# Properties predicted by machine learning for known or invented materials (not simulated directly)

Calculations on Y5FeO4(BO3)2 in Pmc21 with ML-r²SCAN+U yield a valence-band hole effective mass of 18 m0.

With ML-r²SCAN+rVV10, we obtain for CsYCdTe3 in Cmcm a valence-band hole effective mass of 0.5 m0.

Calculations on Cs2NaLuBi2 in Ibam with ML-r²SCAN+rVV10 yield a valence-band hole effective mass of 0.9 m0.

Calculations on Y4Ti3O12 in R-3 with ML-r2SCAN yield a valence-band hole effective mass of 2.9 m0.

Calculations on MgInAsSe in Pm with ML-HSE06 with spin-orbit coupling where it matters, averaged at 300 K, over all directions yield an avg. m_h* at the HSE06 level of 0.5 m0.

Calculations on Ag2GdScF8 in I-4 with ML-r2SCAN yield a valence-band hole effective mass of 14 m0.

With ML-r²SCAN+U, we obtain for BaIrSbO6 in P312 a valence-band hole effective mass of 4 m0.

Calculations on Rb2NaLu3O6 in P63/mmc with ML-r²SCAN+rVV10 yield a valence-band hole effective mass of 2.8 m0.

With ML-r2SCAN, we obtain for Fr2AgSbF6 in Fm-3m a valence-band hole effective mass of 0.8 m0.

Calculations on RbAgMgS2 in Cmme with ML-r²SCAN+rVV10 yield a valence-band hole effective mass of 0.9 m0.

With ML-r2SCAN, we obtain for Li4CoSbO6 in C2 a valence-band hole effective mass of 7 m0.

With ML-r2SCAN, we obtain for Li3H2F in P-3m1 a valence-band hole effective mass of 0.9 m0.

With ML-r2SCAN, we obtain for Na2Y2HfS6 in C2/m a valence-band hole effective mass of 0.9 m0.

Calculations on RbTlF2 in P21/m with ML-r2SCAN yield a valence-band hole effective mass of 1.7 m0.

Calculations on C13H9ClOS in P21 with ML-r²SCAN+rVV10 yield a valence-band hole effective mass of 8 m0.

With ML-r²SCAN+rVV10, we obtain for C2O2Br4 in P21/c a valence-band hole effective mass of 5 m0.